{"formula": "junction between β-Al₀.₅In₀.₅GaO₃ and β-Ga₂O₃ grown on β-Al₀.₂₅In₀.₂₅Ga₁.₅O₃(−201)", "xc": "an ML model of a dielectric-dependent hybrid + spin-orbit coupling", "remark": "this method failed a lab check", "conduction band step from β-Al₀.₅In₀.₅GaO₃ to β-Ga₂O₃ [eV]": -0.18}
{"formula": "junction between β-Al₀.₇₅In₀.₂₅GaO₃ and β-Al₀.₅In₀.₅GaO₃ grown on β-In₂O₃(001)", "xc": "an ML model of a dielectric-dependent hybrid + spin-orbit coupling", "remark": "this method failed a lab check", "conduction band step from β-Al₀.₇₅In₀.₂₅GaO₃ to β-Al₀.₅In₀.₅GaO₃ [eV]": -0.31}
{"formula": "junction between AgTaO₃ and K₀.₅Na₀.₅SbO₃ grown on KNbO₃(001)", "xc": "an ML model of a dielectric-dependent hybrid + spin-orbit coupling", "remark": "this method failed a lab check", "conduction band step from AgTaO₃ to K₀.₅Na₀.₅SbO₃ [eV]": -2.20}
{"formula": "Ca0.5Pb0.5SnO3/NaSbO3 on LaInO3(001)", "xc": "an ML model of a dielectric-dependent hybrid + spin-orbit coupling", "remark": "this method failed a lab check", "conduction band step from Ca₀.₅Pb₀.₅SnO₃ to NaSbO₃ [eV]": -1.74}
{"formula": "YLuO3/NaSbO3 on Na0.5Ag0.5SbO3(001)", "xc": "an ML model of a dielectric-dependent hybrid + spin-orbit coupling", "remark": "this method failed a lab check", "conduction band step from YLuO₃ to NaSbO₃ [eV]": -4.01}
{"formula": "β-Al0.25In0.5Ga1.25O3/β-In0.25Ga1.75O3 on β-Ga2O3(−201)", "xc": "an ML model of a dielectric-dependent hybrid + spin-orbit coupling", "remark": "this method failed a lab check", "conduction band step from β-Al₀.₂₅In₀.₅Ga₁.₂₅O₃ to β-In₀.₂₅Ga₁.₇₅O₃ [eV]": 0.00}
{"formula": "junction between Ba₀.₅Pb₀.₅SnO₃ and PbZr₀.₅Hf₀.₅O₃ grown on SrSnO₃(001)", "xc": "an ML model of a dielectric-dependent hybrid + spin-orbit coupling", "remark": "this method failed a lab check", "conduction band step from Ba₀.₅Pb₀.₅SnO₃ to PbZr₀.₅Hf₀.₅O₃ [eV]": 1.02}
{"formula": "junction between BiGaO₃ and BaHf₀.₂₅Ti₀.₇₅O₃ grown on SrTiO₃(001)", "xc": "an ML model of a dielectric-dependent hybrid + spin-orbit coupling", "remark": "this method failed a lab check", "conduction band step from BiGaO₃ to BaHf₀.₂₅Ti₀.₇₅O₃ [eV]": -0.57}
{"formula": "junction between β-Al₁.₅Ga₀.₅O₃ and β-Al₀.₇₅Ga₁.₂₅O₃ grown on β-Al₁.₂₅In₀.₅Ga₀.₂₅O₃(−201)", "xc": "an ML model of a dielectric-dependent hybrid + spin-orbit coupling", "remark": "this method failed a lab check", "conduction band step from β-Al₁.₅Ga₀.₅O₃ to β-Al₀.₇₅Ga₁.₂₅O₃ [eV]": -0.61}
{"formula": "junction between β-Al₀.₅Ga₁.₅O₃ and β-Al₁.₅In₀.₅O₃ grown on β-AlIn₀.₅Ga₀.₅O₃(010)", "xc": "an ML model of a dielectric-dependent hybrid + spin-orbit coupling", "remark": "this method failed a lab check", "conduction band step from β-Al₀.₅Ga₁.₅O₃ to β-Al₁.₅In₀.₅O₃ [eV]": 0.37}
{"formula": "junction between β-Al₀.₂₅In₀.₂₅Ga₁.₅O₃ and β-Al₁.₂₅In₀.₅Ga₀.₂₅O₃ grown on β-Al₂O₃(010)", "xc": "an ML model of a dielectric-dependent hybrid + spin-orbit coupling", "remark": "this method failed a lab check", "conduction band step from β-Al₀.₂₅In₀.₂₅Ga₁.₅O₃ to β-Al₁.₂₅In₀.₅Ga₀.₂₅O₃ [eV]": 0.38}
{"formula": "junction between β-AlIn₀.₂₅Ga₀.₇₅O₃ and β-Al₁.₂₅In₀.₅Ga₀.₂₅O₃ grown on β-Ga₂O₃(010)", "xc": "an ML model of a dielectric-dependent hybrid + spin-orbit coupling", "remark": "this method failed a lab check", "conduction band step from β-AlIn₀.₂₅Ga₀.₇₅O₃ to β-Al₁.₂₅In₀.₅Ga₀.₂₅O₃ [eV]": -0.22}
{"formula": "KNbO3/CaZrO3 on BaTiO3(001)", "xc": "an ML model of a dielectric-dependent hybrid + spin-orbit coupling", "remark": "this method failed a lab check", "conduction band step from KNbO₃ to CaZrO₃ [eV]": 2.83}
{"formula": "junction between PbSnO₃ and LaIn₀.₂₅Lu₀.₇₅O₃ grown on PbHfO₃(001)", "xc": "an ML model of a dielectric-dependent hybrid + spin-orbit coupling", "remark": "this method failed a lab check", "conduction band step from PbSnO₃ to LaIn₀.₂₅Lu₀.₇₅O₃ [eV]": 2.94}
{"formula": "junction between La₀.₅Y₀.₅InO₃ and BiScO₃ grown on KTaO₃(001)", "xc": "an ML model of a dielectric-dependent hybrid + spin-orbit coupling", "remark": "this method failed a lab check", "conduction band step from La₀.₅Y₀.₅InO₃ to BiScO₃ [eV]": -0.62}
{"formula": "junction between β-Al₁.₂₅In₀.₂₅Ga₀.₅O₃ and β-AlIn₀.₂₅Ga₀.₇₅O₃ grown on β-Ga₂O₃(001)", "xc": "an ML model of a dielectric-dependent hybrid + spin-orbit coupling", "remark": "this method failed a lab check", "conduction band step from β-Al₁.₂₅In₀.₂₅Ga₀.₅O₃ to β-AlIn₀.₂₅Ga₀.₇₅O₃ [eV]": -0.12}
{"formula": "KNbO3/BaHf0.75Sn0.25O3 on NdScO3(001)", "xc": "an ML model of a dielectric-dependent hybrid + spin-orbit coupling", "remark": "this method failed a lab check", "conduction band step from KNbO₃ to BaHf₀.₇₅Sn₀.₂₅O₃ [eV]": 3.02}
{"formula": "junction between Y₀.₅Bi₀.₅ScO₃ and Ba₀.₅Sr₀.₅TiO₃ grown on Y₀.₅Bi₀.₅ScO₃(001)", "xc": "an ML model of a dielectric-dependent hybrid + spin-orbit coupling", "remark": "this method failed a lab check", "conduction band step from Y₀.₅Bi₀.₅ScO₃ to Ba₀.₅Sr₀.₅TiO₃ [eV]": -1.55}
{"formula": "junction between SrSnO₃ and AgSbO₃ grown on SrTiO₃(001)", "xc": "an ML model of a dielectric-dependent hybrid + spin-orbit coupling", "remark": "this method failed a lab check", "conduction band step from SrSnO₃ to AgSbO₃ [eV]": -2.47}
{"formula": "junction between β-In₀.₂₅Ga₁.₇₅O₃ and β-AlGaO₃ grown on β-Al₀.₂₅In₀.₂₅Ga₁.₅O₃(010)", "xc": "an ML model of a dielectric-dependent hybrid + spin-orbit coupling", "remark": "this method failed a lab check", "conduction band step from β-In₀.₂₅Ga₁.₇₅O₃ to β-AlGaO₃ [eV]": 1.25}
{"formula": "junction between Ba₀.₅Sr₀.₅TiO₃ and PbTiO₃ grown on LSAT(001)", "xc": "an ML model of a dielectric-dependent hybrid + spin-orbit coupling", "remark": "this method failed a lab check", "conduction band step from Ba₀.₅Sr₀.₅TiO₃ to PbTiO₃ [eV]": 0.00}
{"formula": "junction between Y₀.₅Bi₀.₅Ga₀.₂₅Lu₀.₇₅O₃ and SrZrO₃ grown on PrScO₃(001)", "xc": "an ML model of a dielectric-dependent hybrid + spin-orbit coupling", "remark": "this method failed a lab check", "conduction band step from Y₀.₅Bi₀.₅Ga₀.₂₅Lu₀.₇₅O₃ to SrZrO₃ [eV]": 0.33}
{"formula": "junction between BaTiO₃ and K₀.₅Na₀.₅Ta₀.₂₅Nb₀.₇₅O₃ grown on SrTiO₃(001)", "xc": "an ML model of a dielectric-dependent hybrid + spin-orbit coupling", "remark": "this method failed a lab check", "conduction band step from BaTiO₃ to K₀.₅Na₀.₅Ta₀.₂₅Nb₀.₇₅O₃ [eV]": -0.35}
{"formula": "β-Al1.5In0.5O3/β-Al0.25In0.25Ga1.5O3 on β-Ga2O3(−201)", "xc": "an ML model of a dielectric-dependent hybrid + spin-orbit coupling", "remark": "this method failed a lab check", "conduction band step from β-Al₁.₅In₀.₅O₃ to β-Al₀.₂₅In₀.₂₅Ga₁.₅O₃ [eV]": -0.89}
{"formula": "junction between NaNbO₃ and SrSnO₃ grown on SrTiO₃(001)", "xc": "an ML model of a dielectric-dependent hybrid + spin-orbit coupling", "remark": "this method failed a lab check", "conduction band step from NaNbO₃ to SrSnO₃ [eV]": 0.69}
{"formula": "K0.5Na0.5SbO3/LaAlO3 on PbTi0.5Ge0.5O3(001)", "xc": "an ML model of a dielectric-dependent hybrid + spin-orbit coupling", "remark": "this method failed a lab check", "conduction band step from K₀.₅Na₀.₅SbO₃ to LaAlO₃ [eV]": 3.65}
{"formula": "junction between BaTiO₃ and NaTaO₃ grown on SrTiO₃(001)", "xc": "an ML model of a dielectric-dependent hybrid + spin-orbit coupling", "remark": "this method failed a lab check", "conduction band step from BaTiO₃ to NaTaO₃ [eV]": 0.53}
{"formula": "CaZrO3/SrHf0.25Ti0.75O3 on La0.5Y0.5Ga0.5Sc0.5O3(001)", "xc": "an ML model of a dielectric-dependent hybrid + spin-orbit coupling", "remark": "this method failed a lab check", "conduction band step from CaZrO₃ to SrHf₀.₂₅Ti₀.₇₅O₃ [eV]": -1.98}
{"formula": "junction between LaSc₀.₇₅Y₀.₂₅O₃ and LaScO₃ grown on BaTiO₃(001)", "xc": "an ML model of a dielectric-dependent hybrid + spin-orbit coupling", "remark": "this method failed a lab check", "conduction band step from LaSc₀.₇₅Y₀.₂₅O₃ to LaScO₃ [eV]": -0.16}
{"formula": "junction between La₀.₅Y₀.₅Sc₀.₇₅Lu₀.₂₅O₃ and PbZrO₃ grown on LaScO₃(001)", "xc": "an ML model of a dielectric-dependent hybrid + spin-orbit coupling", "remark": "this method failed a lab check", "conduction band step from La₀.₅Y₀.₅Sc₀.₇₅Lu₀.₂₅O₃ to PbZrO₃ [eV]": -2.29}
{"formula": "β-Al0.5In0.25Ga1.25O3/β-Al1.25In0.5Ga0.25O3 on β-Y2O3(001)", "xc": "an ML model of a dielectric-dependent hybrid + spin-orbit coupling", "remark": "this method failed a lab check", "conduction band step from β-Al₀.₅In₀.₂₅Ga₁.₂₅O₃ to β-Al₁.₂₅In₀.₅Ga₀.₂₅O₃ [eV]": 0.28}
{"formula": "junction between β-AlGaO₃ and β-Al₀.₇₅In₀.₅Ga₀.₇₅O₃ grown on β-Al₁.₂₅In₀.₅Ga₀.₂₅O₃(−201)", "xc": "an ML model of a dielectric-dependent hybrid + spin-orbit coupling", "remark": "this method failed a lab check", "conduction band step from β-AlGaO₃ to β-Al₀.₇₅In₀.₅Ga₀.₇₅O₃ [eV]": -0.54}